Approximate values from a learned model for real and hypothetical materials:

## LaIr15 in P4/mmm
ML-r2SCAN meta-GGA results
elastic constant C44: 181.6 GPa

## Ca3Cu4Si2 in C2/m
ML-r2SCAN meta-GGA results
elastic constant C44: 35.8 GPa

## Zr3Fe2Si7Pd8Au in R-3m
ML-r2SCAN meta-GGA results
elastic constant C44: 58.5 GPa

## SrScC in I4/mmm
ML-r2SCAN meta-GGA results
elastic constant C44: 9.3 GPa

## ZrTiCo2As8 in P-42m
ML-r2SCAN meta-GGA results
elastic constant C44: 65.1 GPa

## Pr3SrGa3 in P-6m2
ML-r2SCAN meta-GGA results
elastic constant C44: 25.1 GPa

## Hf3FeAl3Sn2 in P-62m
ML-r2SCAN meta-GGA results
elastic constant C44: 84.6 GPa

## Pd5Ir in Cmmm
ML-r2SCAN meta-GGA results
elastic constant C44: 91.4 GPa